Estimates, from a fitted model

For each compound: ML-estimated band gap energy [electron volts]; ML-estimated thermal conductivity k [W/(m K)]; ML-estimated shear modulus [GPa]
K0.05Rb1.95SnCl6 4.43, 0.9, 6.4
SrTlP₃S₆ 2.50, 0.8, 13
NaGa(IO₃)₄ 4.21, 1.1, 20
CaIn₂Be₂N₄ 2.24, 4.8, 90
As2S1.64Se1.36 2.08, 1.5, 12
Y₃OP₀.₁N₀.₉Se₂ 2.36, 2.6, 43
Ni₀.₄Cs₀.₆ 1.56, 1.9, 3.1
Ba1.724H2.447Cl0.2Br0.8 3.15, 1.7, 18
Ag3Zn(BO2)5 3.28, 2.7, 47
YBaAgS₃ 2.61, 1.2, 30
Pnma Cd₂BN₂Cl 2.72, 3.5, 24
SrSn₀.₇Al₀.₃O₃ 4.31, 3.4, 90
CoO₄YZn 2.37, 5.2, 68
Bi₃Se₄Br₅O₁₀ 2.96, 0.9, 15
KFe₂P₀.₀₆Bi₀.₉₄O₅ 1.90, 2.8, 41
K2BaO2 3.79, 2.0, 20